Machine-learning estimates, not calculations

polar orthorhombic HfO2, Pd atom at an interstitial site with charge +2 by ML-predicted r2SCAN => migration enthalpy 2.23 eV
4H-SiC, Ga on the Si sublattice adjacent to Zn at a site normally held by C by surrogate HSE06 => defect-pair binding energy for Ga_Si(0) + Zn_C(+1) → Ga_Si–Zn_C(+1) 1.56 eV